Surrogate-model predictions for materials that may not exist

At the ML-r²SCAN level, orthorhombic Cu6PtGe in Pmm2 shows an interband contribution to ε_2 at 5 eV of 6.8.
At the ML-r2SCAN with HSE06's shift level, melt-quenched amorphous La-Ta-Al-Hf-O (cation ratio La:Ta:Al:Hf = 39:28:18:15) (remark: a learned potential made the glass; this method failed a lab check) shows a refractive index at 633 nm of 2.02.
According to ML-r²SCAN, trigonal Th7Mg2ZrO18 in P3 has an electron-polaron mass m_pol of 6 m_e.
At the ML-r²SCAN level, MgTm2ZnO5 in Pnma (at 300 K) shows a median relaxation time of heat-carrying phonons of 25 ps.
According to ML-r2SCAN+rVV10, orthorhombic CoSn2Bi2Te in Amm2 has a lowest free-carrier plasma energy of 2.0 eV.
At the ML-r²SCAN level, orthorhombic Ba6Y2Al3IrO15 in Cmc2_1 shows a cohesive energy per atom of 6.1 eV per atom.
At the ML-r2SCAN with spin–orbit coupling level, hexagonal Y3MoO6(BO3) in P6_3 shows a spin splitting of the conduction band of 1 meV.
At the ML-r²SCAN level, Sn4Sb in P2/m shows a N(E_F) of 0.40 per eV per atom.
According to ML-r2SCAN shifted to the HSE06 gap, tetragonal ZnGa2SiAs4 in I-42m has an absorption threshold for vertical transitions at α = 1 μm⁻¹ of 1.8 eV.
According to ML-r2SCAN+U, monoclinic Sr2AgUO6 in P2_1/c has a spacing between the uppermost valence band and the next one of like spin of 0.00 eV.
According to ML-r²SCAN, rhombohedral RhIrV2 in R3m has a reflectivity for light of wavelength 650 nm of 64 %.
At the ML-r2SCAN+rVV10 level, tetragonal CaY3Pd in I4mm shows a universal anisotropy index A^U of 0.28.
At the ML-r²SCAN level, tetragonal TlSe2 in P4/nmm shows a maximum Drude plasma frequency of 5.3 eV.
At the ML-r2SCAN+U shifted to the HSE06 gap level, monoclinic MgCo3(As2O7)2 in P2_1/c shows an absorption threshold for vertical transitions at α = 10 μm⁻¹ of 5.6 eV.
At the ML-r2SCAN+rVV10 level, triclinic C22H28Cl6O2Sn2 in P-1 shows an E_CB2 − E_CB1 of 0.4 eV.
According to ML-r²SCAN, ScNiCaGa in F-43m has a spin polarization P of the electric current of 12 %.
According to ML-HSE, monoclinic Ag3OsF8 in C2 has a predicted min. direct gap of 2.5 eV.
According to ML-r²SCAN, Mg3MnS4 in P-43m has an energy separation to the next conduction band of the same spin of 0.1 eV.
At the ML-r2SCAN with spin–orbit coupling level, trigonal Ba4MgHgSb2P2 in P-3m1 shows a k-linear conduction-band spin-splitting coefficient of 0.000 eV Å.
According to ML-r²SCAN, monoclinic Ca2RhScO6 in P2_1/c has a F_vib including zero-point energy at 600 K of -50 meV per atom.
At the ML-r²SCAN level, TiTaWNi in F-43m shows a wavelength at the reflectance minimum of 470 nm.
According to ML-r2SCAN+rVV10 shifted to the HSE06 gap, UO2Cl2·H2O in P21/m has a static index of refraction (electronic only) of 1.8.
At the ML-r²SCAN level, cubic Ru2ScSn in Fm-3m shows a N(E_F) of 0.9 per eV per atom.
At the ML-r2SCAN+rVV10 and r2SCAN level, orthorhombic SrY2Se4 in Pnma shows a polaron binding energy for electrons of 44 meV.